Approximate values from a learned model for materials that may not exist (not calculations).

crystal  space group  case  method  remark  result
Zr(0001)/orthorhombic perovskite-type NaTaO3(001)  -  -  ML-r²SCAN+rVV10 with HSE06 band edges  -  Ec − EF at the interface 0.0 eV
BaH4C4F4  C2/c  -  ML-r2SCAN meta-GGA  -  effective mass of holes 6 m₀
La2WO6  C2/c  -  ML-r2SCAN meta-GGA  -  effective mass of holes 3.2 m₀
Ta2O5  I-4  -  ML-HSE06 hybrid DFT  -  predicted bandgap 4.5 eV
interface of AlP with AlxGa1−xP (x = 0.25), (001) orientation, at the in-plane lattice constant of GaSb  -  -  ML-HSE06 with spin–orbit coupling  this method failed a lab check  Ec(Al0.25Ga0.75P) - Ec(AlP) 0.0 eV
HfSiO4–Ta3Cr interface, with 4.5 interfacial O atoms per nm²  -  -  ML-r2SCAN meta-GGA  a learned potential made the glass  work per unit area to separate the interface without relaxation 1.8 J/m^2
MoTc2In  P4/mmm  (102) surface  ML-DFT (PBEsol)  -  vacuum work function 4.7 eV
(10-11)-oriented YbGd2Bi6Pb6 surface  P-3m1  -  ML-r²SCAN+rVV10  -  vacuum work function 4.0 eV
BaAuF5  Pmn21  -  ML-r2SCAN meta-GGA  without LO-TO splitting  top zone-centre optical mode 592 cm⁻¹
a-SiO2/a-HfO2 interface with La–Ta oxide interlayer (cation ratio 50:50, total cation dose 3.6×10¹⁴ cm⁻²)  -  -  ML-r2SCAN meta-GGA  a learned potential made the glass; this method failed a lab check; the HfO2 is largely crystalline  threshold-voltage change (ΔVTH) -0.36 V
Ru2Pt  I4/mmm  (103) surface  ML-RPBE  -  E_ads(N) from RPBE -0.7 eV
Li(110) on Nb2C(0001) (anti-CdI2 structure)  -  -  ML-r²SCAN+rVV10  this method failed a lab check  ideal work of separation 2.2 J/m^2
Al2O3–crystalline W3MoN4 interface, with 7 interfacial O atoms per nm²  -  -  ML-r2SCAN meta-GGA  a learned potential made the glass  work per unit area to separate the interface without relaxation 3.1 J/m^2
Ag2HgGeS4  P4/mnc  -  ML-r²SCAN+rVV10  -  rigidity modulus 15 GPa
(0 0 1)-oriented Mg4Ta6Mo6In2C9 surface  C2/m  -  an ML model of the study of adsorption in HSE06 (starting from r²SCAN's structures)  -  energy of carbon adsorption with the Heyd–Scuseria–Ernzerhof (HSE06) functional 4.2 eV
WSe2  P63/mmc  Br on Se's site  ML-r²SCAN+rVV10 with HSE06 band edges  further charges may be stable  (+1/0) donor level above the valence band 1.2 eV
ZnInGaTeSe3  P1  -  ML-r²SCAN+rVV10  -  effective mass of holes 0.6 m₀
Sr8NiFe6RhO24  Pm-3m  -  ML-r²SCAN, quasi-harmonic to first order  -  r²SCAN orientation-averaged coefficient of linear thermal expansion at room temperature 14 ppm/°C
ZrMo2–CdTe(001) interface  -  -  ML-r2SCAN meta-GGA  -  specific interface energy γi 0.6 J/m^2
1L HfS2/Mg(10-10)  -  -  ML-r²SCAN+rVV10 with HSE06 band edges  this method failed a lab check  Ec − EF at the interface 0.2 eV
SrCuO2  R-3m  -  ML-r²SCANh  -  ε(0) 8
P63/mmc MoS2(0001)/Pnnm OsSb2(110) heterostructure  -  -  ML-r²SCAN+rVV10 with HSE06 band edges  -  Ev(MoS2) - Ev(OsSb2) -0.1 eV
melt-quenched amorphous Se67S17Ge16  -  -  ML-r²SCAN+D3  a learned potential made the glass  predicted E_gap (excl. tail states) 1.8 eV
SrC2O4·H2O  P-1  -  ML-HSE06 hybrid DFT  -  predicted bandgap 5.2 eV